monoclinic Fr2Na3Br5 (C2/m, #12) | ML-HSE06 | estimated minimum vertical gap between the valence and conduction bands 4.97 eV
cubic Cs3KMg3MnNi24 (Fm-3m, #225) | ML-r²SCAN | modulus of the electron spin polarization P(EF) 52.3 %